These calculated values have been blurred a little, so none is exact

Task: estimate the approximate hybrid DFT (HSE06) result for Sn_i migration in AlAs (aluminum arsenide) (net charge 0).
Answer: E_m (3D) 0.95 eV

Q: What does approximate hybrid DFT (HSE06) give for a complex of fluorine replacing oxygen and nitrogen replacing oxygen (F_O–N_O) in cubic yttria (space group Ia-3) (remark: F_O–N_O(+5) may not be converged)?
A: The complex binding energy for F_O• + N_O•••• -> (F_O-N_O)••••• (isolated defects minus complex) is -0.83 eV.

Task: estimate the approximate DFT (r2SCAN) result for diffusion of selenium-site sulfur via selenium vacancies in ZnSe (zinc(II) selenide) (doubly positive).
Answer: E_m (3D) 1.89 eV

Q: What does approximate hybrid DFT (HSE06) give for La on Hf's site next to Ta on Hf's site in monoclinic HfO2 (space group P21/c)?
A: The complex binding energy for La_Hf′ + Ta_Hf× -> (La_Hf-Ta_Hf)′ (isolated defects minus complex) is 0.14 eV.

Task: estimate the approximate hybrid DFT (HSE06) result for a complex of fluorine replacing oxygen and zinc replacing aluminum (F_O–Zn_Al) in sapphire (aluminum oxide).
Answer: complex binding energy for F_O• + Zn_Al′ -> (F_O-Zn_Al)× (isolated defects minus complex) 0.67 eV

Task: estimate the approximate hybrid DFT (HSE06) result for a complex of carbon replacing oxygen and gallium replacing hafnium (C_O–Ga_Hf) in HfZrO4 (HZO) (space group Pc) (an ordered alloy).
Answer: complex binding energy for C_O′′ + Ga_Hf′ -> (C_O-Ga_Hf)′′′ (isolated defects minus complex) 0.49 eV

Q: What does approximate hybrid DFT (HSE06) give for a complex of phosphorus replacing nitrogen and the nitrogen vacancy (P_N–V_N) in GaN (gallium(III) nitride)?
A: The complex binding energy for P_N× + V_N′ -> (P_N-V_N)′ (isolated defects minus complex) is 1.17 eV.

Task: estimate the approximate hybrid DFT (HSE06) result for S on O's site next to Zn on Ga's site in beta-Ga2O3 (space group C2/m).
Answer: transition level ε(+3/+1) measured from the VBM 2.08 eV

Task: estimate the approximate hybrid DFT (HSE06) result for boron replacing magnesium (B_Mg) in MgO (magnesia) (remark: some electrons of B_Mg(-2) may be the host's own).
Answer: transition level ε(-1/-2) measured from the VBM 6.13 eV

Q: What does approximate DFT (r2SCAN) give for Ag migration by the interstitial mechanism in CaF2 (space group Fm-3m) (fluorite-type, charge +1) (remark: r2SCAN's barrier changed by -0.33 eV from the smaller supercell to the larger, so it may not be converged in the cell's size)?
A: The E_m (3D) is 1.77 eV.

Task: estimate the approximate hybrid DFT (HSE06) result for a complex of silver replacing zinc and indium replacing zinc (Ag_Zn–In_Zn) in ZnO (zinc(II) oxide).
Answer: complex binding energy for Ag_Zn× + In_Zn• -> (Ag_Zn-In_Zn)• (isolated defects minus complex) 0.29 eV

Q: What does approximate hybrid DFT (HSE06) give for a complex of chlorine replacing carbon and the carbon vacancy (Cl_C–V_C) in 4H-silicon carbide?
A: The transition level ε(+3/+2) measured from the VBM is 1.09 eV.